Estimates for ideal, clean interfaces

- YGa₂(0001) [P6/mmm]/ScPd₃(111) [Pm3̄m]: ML-estimated r2SCAN+rVV10 work of separation 3 J/m²